Machine-learning estimates, not calculations

estimated r2SCAN+rVV10 predicts that P4/mmm NbRu(101) on P212121 GeF2(011) (remark: this method failed a lab check: work of separation) has a W_sep of 1.9 J m⁻².
estimated r2SCAN+rVV10 gives YCo₅ (101̄0)/SrTiO₃ (100) (remark: this method failed a lab check: work of separation) a W_sep of 2.29 J m⁻².
estimated r2SCAN+rVV10 predicts that Pm-3m ZrIr3(111) on C2/m In2Ge2O7(110) (remark: this method failed a lab check: work of separation) has a W_sep of 2.09 J m⁻².
estimated r2SCAN+rVV10 predicts that TiAl₃ (001)/Cs₂PbCl₆ (100) (remark: this method failed a lab check: work of separation) has a W_sep of 0.48 J m⁻².
estimated r2SCAN+rVV10 gives Ba₂PbO₄ (110)/CaPdF₆ (011̄2) a W_sep of 1.02 J m⁻².
estimated r2SCAN+rVV10 predicts that PtSb (101̄0)/NbSe₃ (001) has a W_sep of 0.51 J m⁻².
estimated r2SCAN+rVV10 predicts that TiO₂ (101) [P4₂/mnm]/InPS₄ (100) has a W_sep of 0.36 J m⁻².
estimated r2SCAN+rVV10 predicts that AgLaOS (102)/GaSb (100) has a W_sep of 0.8 J m⁻².